# Output of a DFT surrogate

ML-r2SCAN+rVV10 predicts that amorphous 78.8WO3–21.2B2O3 (mol%) (remark: a learned potential made the glass) has a Young's modulus of 36.5 GPa. ML-r2SCAN+rVV10 gives amorphous 67Nb2O5–20Bi2O3–13Al2O3 (mol%) (remark: a learned potential made the glass) a Young's modulus of 67 GPa. ML-r2SCAN+rVV10 predicts that amorphous P52Hf37Ta11 oxide (remark: a learned potential made the glass) has a Young's modulus of 71 GPa. ML-r2SCAN+rVV10 predicts that a-Si0.38Sr0.28Zr0.23Hf0.11O0.842N0.585 (remark: a learned potential made the glass) has a Young's modulus of 101 GPa. ML-r2SCAN+rVV10 gives amorphous 47.5ZrO2–39.5GeO2–13Al2O3 (mol%) (remark: a learned potential made the glass) a Young's modulus of 112 GPa. ML-r2SCAN+rVV10 gives a-Mg0.77La0.18Al0.05O0.323N0.528 (remark: a learned potential made the glass) a Young's modulus of 103 GPa. ML-r2SCAN+rVV10 gives a-Sn52H48 (ρ = 2.102 g/cm³) (remark: a learned potential made the glass) a Young's modulus of 56 GPa. ML-r2SCAN+rVV10 predicts that amorphous Zr51Hf27Sr16Ti6 oxide (remark: a learned potential made the glass) has a Young's modulus of 119 GPa. ML-r2SCAN+rVV10 gives a-Ge34Sb2Se43Te21 (remark: a learned potential made the glass) a Young's modulus of 19.8 GPa. ML-r2SCAN+rVV10 gives amorphous Pt60Ga40 oxynitride with 8% N (remark: a learned potential made the glass) a Young's modulus of 85 GPa. ML-r2SCAN+rVV10 predicts that amorphous 44.9In2O3–50.7ZnO–4.3SnO2 (mol%) (remark: a learned potential made the glass) has a Young's modulus of 105 GPa. ML-r2SCAN+rVV10 gives a-C59B18Al10O13 (ρ = 2.525 g/cm³) (remark: a learned potential made the glass) a Young's modulus of 266 GPa.